V4NbGa in C2/m / ML-r2SCAN meta-GGA / hyperbolic bandwidth 0.00 eV
AgZn2AlO4 in I-42m, Al on Zn's site / ML-r²SCAN with HSE06 band edges (remark: further charges may be stable) / (+1/0) level's depth below the conduction band minimum 0.0 eV
AgCdZnTe3 in P-3m1 / ML-r²SCAN+rVV10 / net spin moment 0.00 Bohr magnetons per atom
MoOs2Ir2 in R-3m / ML-r2SCAN meta-GGA / dielectric loss factor ε″ at 633 nm wavelength 40
Sc3CrAl3Ge2 in P-62m / ML-r2SCAN meta-GGA / wavelength of the reflectance dip 501 nm
SrAgZnSn2 in I-4m2 / ML-r2SCAN meta-GGA / absorptive part of the interband relative permittivity at 1 eV 14
amorphous C88B9H3 at 3.199 g/cm³ / ML-r²SCAN+rVV10 (remark: a learned potential made the glass; the potential biases the coordination) / average coordination number 4
La5Au2Ge5 in C2/m / ML-r2SCAN meta-GGA / maximum Drude plasma frequency 2.3 eV